Estimated by a model fitted to DFT

Within ML-estimated HSE06, the nearest-neighbour pair of Cd at a site normally held by Hf and Cu on the Hf sublattice in HfZrO4 (Pc) (an ordered alloy) is found to have a pair binding energy for a Fermi level at mid-gap of -0.19 eV.

A complex of Be at a C site and an O_i interstitial in C (Fd-3m) was studied in surrogate HSE06 (remark: shallow levels aren't counted), where its +1/0 thermodynamic level (from VBM) equals 0.79 eV.

Br on O's site next to interstitial H in alpha-quartz SiO2 was studied in ML-HSE06, where its binding energy of the complex formed via Br_O(+1) + H_i(+1) → Br_O–H_i(+2) equals -0.85 eV.

Within estimated r2SCAN, Br migration by the interstitial mechanism in GaSb (F-43m) (zinc-blende, charge -1) is found to have a rate-limiting migration barrier of 1.12 eV.

A Fe_Zr substitution paired with interstitial Ni in monoclinic ZrO2 (P21/c) was studied in ML-estimated HSE06 (remark: shallow levels aren't counted), where its ε(0/-1) referenced to the valence band edge equals 3.11 eV.

Substitutional S on the O site immediately neighbouring an empty Ga lattice site in InGaZnO4 (P2/m) (an ordered alloy) was studied in ML-HSE06 (remark: shallow levels aren't counted), where its +2/+1 thermodynamic level below the CBM equals 1.56 eV.

Within surrogate HSE06, the +2 state of mobile interstitial Ca in CdTe (F-43m) (zinc-blende) is found to have an activation energy for migration of 1.01 eV.

The B_Si-N_i complex in 4H-SiC (P63mc) was studied in ML-HSE06 (remark: shallow levels aren't counted), where its transition level above valence band (+2/+1) equals 0.27 eV.

Within estimated HSE06, a cobalt atom at an interstitial site beside zirconium at a hafnium site in m-HfO2 is found to have a fixed-charge binding energy (q = 0) of 0.08 eV.

Within ML-HSE06, a nearest-neighbor pair of interstitial Fe and Sr in place of one Al atom in w-AlN is found to have a pair binding energy (Sr_Al(0) + Fe_i(+2) → Sr_Al–Fe_i(+2)) of 1.43 eV.

N at a site normally held by O and La on the Ga sublattice side by side in β-Ga2O3 was studied in ML-HSE06, where its binding energy (positive if they attract) (La_Ga(0) + N_O(-1) → La_Ga–N_O(-1)) equals -0.33 eV.

Within ML-HSE06, lanthanum replacing a silicon atom paired with substitutional yttrium on the silicon sublattice in β-Si3N4 (remark: shallow levels aren't counted) is found to have a +1/0 level, VBM-referenced of 0.55 eV.

The nearest-neighbour configuration of the Na_i defect and Ca at a site normally held by B in bulk hexagonal BN was studied in ML-HSE06, where its pair binding energy for a Fermi level at the valence band's top equals 0.34 eV.

Within surrogate HSE06, a zirconium atom occupying a gallium site beside substitutional potassium on the gallium sublattice in hexagonal GaN (remark: shallow levels aren't counted) is found to have a 0/-1 ionization level above the VBM of 0.99 eV.

The C-on-O substitution adjacent to the Fe_Al substitutional defect in alpha-Al2O3 was studied in surrogate HSE06, where its binding energy when E_F lies at mid-gap equals 1.28 eV.

Within ML-estimated HSE06, migration of interstitial Br in SnO2 (P42/mnm) (rutile, charge +3) is found to have an activation energy for migration of 1.16 eV.